| Crystal | Space group | Case | Functional | Activation barrier for hopping [eV] |
|---|---|---|---|---|
| InB2 | C2/c, No. 15 | diffusion of interstitial B, path: the easiest | ML-r2SCAN on a learned potential's paths | 0.66 |